Surrogate-model predictions for possibly hypothetical materials (not simulated directly):

ML-r²SCAN+rVV10 with HSE06 band edges predicts that the interface between Sn (100) and CaF2 (110) has a Schottky barrier height for electrons of 4.35 eV.
ML-DFT (r2SCAN) gives CoPt4Be8 (P2/m, no. 10) an estimated band gap of 0.00 eV.
ML-r²SCAN+rVV10 gives a-Sn0.72Zn0.19Ga0.09O1.765 (remark: a learned potential made the glass) a density (d) of 6.37 g/cm^3.
ML-DFT (r2SCAN) predicts that the (100) facet of Nb3MnC (P4/nmm, no. 129) has an E_vac − E_F of 3.82 eV.
ML-DFT (r2SCAN) gives Pt2InSe3 (P-3m1, no. 164) a compression modulus of 54 GPa.
ML-r²SCAN+rVV10 gives amorphous Al63Ti15Ir13Zr9 oxide (remark: a learned potential made the glass) a Young modulus of 143 GPa.
ML-DFT (r2SCAN) predicts that Ga2Se5 (Cc, no. 9) has a m_h* of 1.38 m_e.
ML-RPBE gives the (11-20) facet of In7Hg2 (P-3m1, no. 164) an adsorption energy of atomic oxygen at the GGA-RPBE level of 0.75 eV.
ML-r²SCAN with hybrid band edges gives a-Si0.7Al0.3O1.13N0.48 on a monolayer MoSe2 substrate (remark: a learned potential made the glass; this method failed a lab check) an electron tunneling barrier of 2.04 eV.
ML-r²SCAN+rVV10 with HSE06 band edges predicts that the interface between Fe (110) and corundum-structured In2O3 (0001) has a Schottky barrier height for electrons of -0.62 eV.
ML-r²SCAN+rVV10 predicts that the PdCoO2 (0001) (R-3m)/CaO (100) (Fm-3m) interface, fit 2 (remark: this method failed a lab check) has an ideal work of separation of 1.55 J/m^2.
ML-DFT (r2SCAN) gives AgRhSeS (P3m1) an electronic dielectric permittivity ε_el (r2SCAN meta-GGA) of 16.3.
ML-r²SCAN+rVV10 gives amorphous Si41Hf28Ti16Mg15 oxide (remark: a learned potential made the glass) a Young modulus of 99 GPa.
ML-HSE06 with spin–orbit coupling predicts that the AlGaN (Al content 12.5%)/In0.1875Al0.3125Ga0.5N interface on a (10−10) GaN substrate (remark: this method failed a lab check) has a conduction band offset E_c(In0.1875Al0.3125Ga0.5N) − E_c(Al0.125Ga0.875N) of -0.28 eV.
ML-r²SCAN+rVV10 gives RbScIn2Cl6 (R-3) an electron effective mass of 4.1 m_e.
ML-r²SCAN+rVV10 predicts that Sn(100) on Bi2O3(−101) (bismite structure) (remark: this method failed a lab check) has an ideal work of separation of 0.48 J/m^2.